Surrogate-model predictions

[ML-estimated r2SCAN+rVV10] V (110)/SiC (10−10) (4H structure) interface (remark: this method failed its lab check): separation work = 4.53 J m⁻²
[ML-estimated r2SCAN+rVV10] cubic RhSi (100) on top of hexagonal MoSe2 (0001) (remark: this method failed a lab check: work of separation): ideal work of separation (W_sep) = 0.61 J m⁻²
[ML-estimated r2SCAN+rVV10] Ta(110) on Ga2O3(11−20) (corundum structure) (remark: this method failed a lab check: a work of adhesion's change between two substrates): separation work = 3.61 J m⁻²
[ML-estimated r2SCAN+rVV10] orthorhombic CaAg (001) on top of rutile-type RuO2 (100): ideal work of separation (W_sep) = 2.93 J m⁻²
[ML-estimated r2SCAN+rVV10] rhombohedral NiS (11-20) on top of orthorhombic YSi (111): ideal work of separation (W_sep) = 1.96 J m⁻²
[ML-estimated r2SCAN+rVV10] monoclinic HfZrO4 (001) [ferroelectric hafnia (100)] on top of SiO2 (001) (P41212): ideal work of separation (W_sep) = 3.18 J m⁻²
[ML-estimated r2SCAN+rVV10] P4/mmm FePt(101) on C2/m Lu2Si2O7(110) (remark: this method failed a lab check: work of separation): ideal work of separation (W_sep) = 1.01 J m⁻²
[ML-estimated r2SCAN+rVV10] tetragonal InGaAs2 (100) [zincblende (110)] on top of cubic C (110): ideal work of separation (W_sep) = 2.1 J m⁻²
[ML-estimated r2SCAN+rVV10] C2/m Nb6C5(110) on Pmmn RuB2(100): ideal work of separation (W_sep) = 3.69 J m⁻²
[ML-estimated r2SCAN+rVV10] P-3m1 Ni2In3(10-10) on P63mc CdS(10-10) (remark: this method failed a lab check: work of separation): ideal work of separation (W_sep) = 1.12 J m⁻²
[ML-estimated r2SCAN+rVV10] rhombohedral NaErS2 (0001) on top of PuBr3-type DyCl3 (021): ideal work of separation (W_sep) = 0.38 J m⁻²
[ML-estimated r2SCAN+rVV10] hexagonal NbSe2 (0001) on top of trigonal Pd3P2S8 (0001) (remark: this method failed a lab check: work of separation): ideal work of separation (W_sep) = 0.15 J m⁻²
[ML-estimated r2SCAN+rVV10] cubic Fe (110) on top of tetragonal Dy2O2Te (102) (remark: this method failed a lab check: work of separation): ideal work of separation (W_sep) = 1.63 J m⁻²
[ML-estimated r2SCAN+rVV10] ilmenite-type CaSnO3 (01-12) on top of tetragonal CuInS2 (101): ideal work of separation (W_sep) = 0.87 J m⁻²
[ML-estimated r2SCAN+rVV10] cubic ScPd3 (110) on top of cubic ScAl3 (100): ideal work of separation (W_sep) = 4.33 J m⁻²
[ML-estimated r2SCAN+rVV10] orthorhombic BiTaO4 (010) on top of hexagonal WS2 (0001): ideal work of separation (W_sep) = 0.27 J m⁻²
[ML-estimated r2SCAN+rVV10] orthorhombic KCuO2 (110) on top of monoclinic ZnSiO3 (100): ideal work of separation (W_sep) = 1.1 J m⁻²
[ML-estimated r2SCAN+rVV10] CsCl-type TbMg (110) on top of tetragonal ZrSiSe (001): ideal work of separation (W_sep) = 1.63 J m⁻²
[ML-estimated r2SCAN+rVV10] orthorhombic FeAl6 (001) on top of tetragonal MoSi2 (101): ideal work of separation (W_sep) = 2.96 J m⁻²
[ML-estimated r2SCAN+rVV10] cubic Nb3Ge (100) on top of cubic ThO2 (111) (remark: this method failed a lab check: work of separation): ideal work of separation (W_sep) = 1.38 J m⁻²
[ML-estimated r2SCAN+rVV10] Fd-3m LuIr2(111) on Fm-3m LiBr(100) (remark: this method failed a lab check: work of separation): ideal work of separation (W_sep) = 0.87 J m⁻²
[ML-estimated r2SCAN+rVV10] ε-Cu15Si4 (100) on top of cubic TaN (100): ideal work of separation (W_sep) = 2.13 J m⁻²
[ML-estimated r2SCAN+rVV10] tetragonal Sr2Nb5O9 (001) on top of cubic Li2AgSb (100) (remark: this method failed a lab check: work of separation): ideal work of separation (W_sep) = 1.37 J m⁻²
[ML-estimated r2SCAN+rVV10] tetragonal Mo3B2 (100) on top of tetragonal Mo2N (001): ideal work of separation (W_sep) = 5.07 J m⁻²
[ML-estimated r2SCAN+rVV10] γ-Ni (100) on top of monoclinic Pd7Se2 (001): ideal work of separation (W_sep) = 3.4 J m⁻²
[ML-estimated r2SCAN+rVV10] orthorhombic NbB (010) on top of cubic ZnS (110) (remark: this method failed a lab check: work of separation): ideal work of separation (W_sep) = 2.38 J m⁻²
[ML-estimated r2SCAN+rVV10] B1 LaBi (100) on top of cubic BaSe (100) (remark: this method failed a lab check: work of separation): ideal work of separation (W_sep) = 0.96 J m⁻²
[ML-estimated r2SCAN+rVV10] hexagonal AlB2 (10-11) on top of cubic LaSn3 (110): ideal work of separation (W_sep) = 1.45 J m⁻²
[ML-estimated r2SCAN+rVV10] cubic KMgF3 (100) on top of orthorhombic perovskite KNbO3 (010): ideal work of separation (W_sep) = 0.81 J m⁻²
[ML-estimated r2SCAN+rVV10] I4/mmm MoSi2(101) on F-43m BP(111)B (remark: this method failed a lab check: work of separation): ideal work of separation (W_sep) = 2.31 J m⁻²
[ML-estimated r2SCAN+rVV10] pyrite CuS2 (110) on top of orthorhombic Sc2Te3 (001) (remark: this method failed a lab check: work of separation): ideal work of separation (W_sep) = 0.95 J m⁻²
[ML-estimated r2SCAN+rVV10] P-31m Ta2N(0001) on Fd-3m Ge(111) (remark: this method failed a lab check: work of separation): ideal work of separation (W_sep) = 3.35 J m⁻²